Estimated by a model fitted to DFT

ML-r²SCAN+rVV10 run on A15 W(111) on top of monoclinic Pt6Si5(001) finished: work of separation W_sep = 5.22 J m-2
ML-r²SCAN+rVV10 run on P4/mmm MnPt(001) on Pmmn CuTe(001) finished: work of separation W_sep = 1.73 J m-2
ML-r²SCAN+rVV10 run on cubic K2O(111) on top of rhombohedral RbTmS2(10-11) finished: work of separation W_sep = 0.43 J m-2
ML-r²SCAN+rVV10 run on cubic RbHgF3(110) on top of rhombohedral KNdTe2(10-14) finished: work of separation W_sep = 1.12 J m-2